| crystal | symmetry | theory | remark | result |
|---|---|---|---|---|
| Ba2Au2Ga | C2/c | ML-r²SCAN | - | formation energy -0.67 eV/atom |
| non-crystalline Si21.9Al9.3La5.9O55.3N7.5 | - | ML-r2SCAN with HSE06's shift | a learned potential made the glass; this method failed a lab check | estimated Tauc gap energy E_T 5.81 eV |